A fitted model's guesses for known or invented materials (not simulated directly):

We ran ML-r²SCAN on Ba4Ru2O9 (space group P-1) and found that its effective mass of electrons is 6 mₑ.
When Rb2Si3O7 (space group P6_3/mmc, no. 194) is calculated with ML-r²SCAN, the effective mass of electrons is 0.5 mₑ.
We ran ML-r2SCAN+rVV10 on Ca2MgSb2 (space group Cmc2_1, no. 36) and found that its effective mass of electrons is 0.4 mₑ.
We ran ML-r2SCAN+rVV10 on Cs2ZnTeS (space group P2_1/m, no. 11) and found that its effective mass of electrons is 0.4 mₑ.
We ran ML-r2SCAN+rVV10 on Cs6O2Se (space group P31m, no. 157) and found that its effective mass of electrons is 0.4 mₑ.
When RbNa2I3 (space group Immm, no. 71) is calculated with ML-r2SCAN+rVV10, the effective mass of electrons is 0.3 mₑ.
We ran ML-r²SCAN on SrLu2F8 (space group C2/m) and found that its effective mass of electrons is 0.6 mₑ.
We ran ML-r²SCAN on SnP2O3Cl8 (space group P2, no. 3) and found that its effective mass of electrons is 1.1 mₑ.
When LiTlYBr5 (space group C2/c, no. 15) is calculated with ML-r2SCAN+rVV10, the effective mass of electrons is 1.4 mₑ.
When Na4TeO5 (space group I4, no. 79) is calculated with ML-r²SCAN, the effective mass of electrons is 0.5 mₑ.
We ran ML-r2SCAN+rVV10 on RbSrAtBr2 (space group P4/mbm, no. 127) and found that its effective mass of electrons is 0.3 mₑ.
When Sc6Ni3SnGe2O18 (space group P2_1/c, no. 14) is calculated with ML-r2SCAN+U, the effective mass of electrons is 3 mₑ.
When Ba2PtZrO6 (space group Fm-3m, no. 225) is calculated with ML-r²SCAN, the effective mass of electrons is 0.4 mₑ.
We ran ML-r2SCAN+U on Ag2CuO4 (space group P2_1/c, no. 14) and found that its effective mass of electrons is 1.8 mₑ.
We ran ML-r2SCAN+rVV10 on CdTeI (space group C2/m, no. 12) and found that its effective mass of electrons is 0.4 mₑ.
When Ag3O2(CO3)2 (space group P2_1/c, no. 14) is calculated with ML-r²SCAN, the effective mass of electrons is 2.6 mₑ.
We ran ML-r2SCAN+rVV10 on C15H16N2S (space group P-1, no. 2) and found that its effective mass of electrons is 6 mₑ.
We ran ML-r2SCAN+rVV10 on Cs3SrSn2Br9 (space group P-3m1, no. 164) and found that its effective mass of electrons is 0.4 mₑ.
We ran ML-r2SCAN, without spin-orbit coupling, over all directions on Sc2Sn2O7 (space group Fd-3m) and found that its effective mass of electrons is 0.5 mₑ.
When Ba8Se7O22 (space group C2/m, no. 12) is calculated with ML-r2SCAN+U, the effective mass of electrons is 3 mₑ.
When NaBaY(BO3)2 (space group Cm, no. 8) is calculated with ML-r²SCAN, the effective mass of electrons is 0.6 mₑ.
When Na3Ac2(BO3)3 (space group Amm2, no. 38) is calculated with ML-r²SCAN, the effective mass of electrons is 0.5 mₑ.
We ran ML-r2SCAN+rVV10 on Na3AlTe3 (space group Pnma, no. 62) and found that its effective mass of electrons is 0.5 mₑ.
When C13H8F2N4Se (space group C2/c, no. 15) is calculated with ML-r2SCAN+rVV10, the effective mass of electrons is 6 mₑ.